| Crystal | Symmetry | Method | Static dielectric constant ε0 |
|---|---|---|---|
| tetragonal Ba₃Li₄Mg₂₁Sc₄O₃₂ | P4/mmm, #123 | ML-r2SCANh | 15 |
| CsAu | Cmmm | ML-r2SCAN | 9 |